# Output of a DFT surrogate for known or invented materials

[ML-DFT-r2SCAN] ZrFe3Si2 (space group Pbam): figure of merit ρλ along the optimal transport axis = 22.3 ×10⁻¹⁶ Ω m²